Output of a DFT surrogate for materials that may not exist (not simulated directly):

ML-r2SCAN meta-GGA gives a trivanadium silicide/indium phosphide (100) Schottky junction an interfacial energy per unit area (γ_int) of 0.30 J/m². ML-r2SCAN meta-GGA gives a Nb₃Pb/indium arsenide (110) Schottky junction an interfacial energy per unit area (γ_int) of 0.38 J/m². ML-r2SCAN meta-GGA gives a titanium/Ga₂AsSb(001) Schottky junction an interfacial energy per unit area (γ_int) of -0.82 J/m². ML-r2SCAN meta-GGA gives a Hf₂Au/silicon(111) Schottky junction an interfacial energy per unit area (γ_int) of 0.33 J/m².